## Ti₂Pd₃/InAlAs₂(110)
ML-r²SCAN with HSE06 band edges results
remark: this method failed a lab check
Ec − EF at the interface: 0.48 eV

## crystalline La₃HfC₄/amorphous HfO₂ gate stack
ML-r2SCAN results
remark: a learned potential made the glass; this method failed a lab check
effective work function (EWF): 3.39 eV

## (110)-oriented RbCu₂TaS₄ surface (space group Ama2)
ML-r²SCAN+rVV10 results
specific surface energy: 0.33 J m-2

## Cs₃Rb₂InTe₄As₂ (space group P2₁)
ML-HSE06 results
predicted bandgap: 1.87 eV

## (110)-oriented Na₅Au₄Zn₄ surface (space group I4/m)
ML-LDA results
specific surface energy: 0.61 J m-2

## Ta(100)/Bi₂Te₂S(0001) interface
ML-r²SCAN+rVV10 with HSE06 band edges results
remark: this method failed a lab check
Ec − EF at the interface: -0.55 eV

## SrAgAs (space group P6₃/mmc), neutral Sr vacancy (VSr), Sr-rich
ML-r2SCAN results
formation energy: 3.05 eV

## S in Ti at 400 K
ML-r2SCAN results
free energy of grain boundary segregation: -0.52 eV

## (211)-oriented Pb₅Se₂S₆ surface (space group P4₃32)
ML-r²SCAN+rVV10 results
specific surface energy: 0.37 J m-2

## non-crystalline Al₀.₄₇Si₀.₄₁La₀.₁₂OxNy (N/(N+O) = 0.3)
ML-r2SCAN results
remark: a learned potential made the glass
predicted bandgap energy with band tails included: 3.24 eV

## RbAcTiSeS3 (space group P-4)
ML-r2SCAN results
electronic part of the relative permittivity (εel): 4.91

## Al₂GeSiP₄ (space group I4̄), Ge vacancy (VGe)
ML-r²SCAN with HSE06 band edges results
remark: further charges may be stable
ε(0/+1) − Ev: 0.46 eV

## ZrAl₃(001)/CdTe(110)
ML-r²SCAN+rVV10 results
remark: this method failed a lab check
work of separation per unit area: 1.22 J m-2

## Ta/α-Ga₂O₃(0001)
ML-r²SCAN with HSE06 band edges results
remark: this method failed a lab check
Ec − EF at the interface: 0.21 eV

## LiPdSe2 (space group P-3m1), (10-10) surface
ML-r2SCAN results
E_vac − EF: 5.30 eV

## junction between In₀.₅Ga₀.₅As₀.₀₆₂₅Sb₀.₉₃₇₅ and InₓAl₁₋ₓSb (x = 0.25) on GaSb(110)
ML-HSE06 + SOC results
remark: this method failed a lab check
band offset VBM(first layer) − VBM(second layer): 0.35 eV

## Nd₆MgS₈ (space group Fm3̄m)
ML-r²SCAN+rVV10 results
remark: 4f levels left out
predicted bandgap: 0.00 eV

## Au₃SnP₇ (space group P2₁/m), N substitutional on P (NP), in the growth that favours it most
ML-r²SCAN with HSE06 band edges results
remark: further charges may be stable
E_form (EF at midgap): 1.99 eV

## junction between KTaO₃ and NaTaₓSb₁₋ₓO₃ (x = 0.25) on LSAT(001)
an ML model of a dielectric-dependent hybrid + SOC results
remark: this method failed a lab check
band offset CBM(second layer) − CBM(first layer): 0.19 eV

## (510)-oriented Fe₅Co₄Ge surface (space group C2/m)
ML-r2SCAN results
E_vac − EF: 4.82 eV

## non-crystalline Hf₀.₄₂Si₀.₄₂Al₀.₁₆OxNy (N/(N+O) = 0.5)
ML-r²SCAN+rVV10 results
remark: a learned potential made the glass
mass density ρm: 6.22 g/cm³

## NaF(100)/MgGeN₂(100) heterojunction
ML-r²SCAN+rVV10 with HSE06 band edges results
band offset VBM(film) − VBM(substrate): -4.26 eV

## WSi₂N₄ monolayer contacted by Zr(0001)
ML-r²SCAN+rVV10 results
work of separation without relaxation: 0.79 J m-2

## Sb₂Te₃ (antimony tritelluride) (space group C2/m), interstitial H atom (Hᵢ), in the growth that favours it most
ML-r²SCAN+rVV10 with HSE06 band edges results
remark: further charges may be stable
E_form (EF at midgap): 1.48 eV

## Ag(001) on Li2CO3(001) (zabuyelite structure)
ML-r²SCAN+rVV10 with HSE06 band edges results
Ec − EF at the interface: 3.55 eV

## BaNdGaO4 (space group No. 19), Co atom occupying a Nd lattice site
ML-r²SCAN with HSE06 band edges results
remark: further charges may be stable; 4f levels left out
ε(-1/0) − Ev: 2.28 eV

## MgLa₂Te₄ (space group Fd3̄m), Te vacancy (VTe)
ML-HSE06 results
remark: further charges may be stable
ε(0/+1) − Ev: 1.57 eV

## Nb₂O₅ (niobia) (space group Pnma), (101)-oriented surface
ML-r²SCAN+rVV10 results
valence band maximum below the vacuum level: 8.09 eV

## non-crystalline Y₂O₃-GeO₂-Ta₂O₅ (34.7 mol% GeO₂ and 8.3 mol% Ta₂O₅, balance Y₂O₃)
an ML model of a learned potential results
ρ_mass: 5.18 g/cm³

## (121)-oriented La₃Pd₄V₄ surface (space group Immm)
ML-PBEsol results
E_vac − EF: 3.44 eV

## P-4m2 Si3Ge(210) [diamond structure (310)] on Cmc21 SrBi2Ta2O9(100)
ML-r²SCAN+rVV10 results
remark: this method failed a lab check
work of separation per unit area: 2.35 J m-2

## Cu2HfS3 (space group P31c)
ML-r²SCAN and r²SCAN+rVV10 results
electronic part of the relative permittivity (εel): 9.4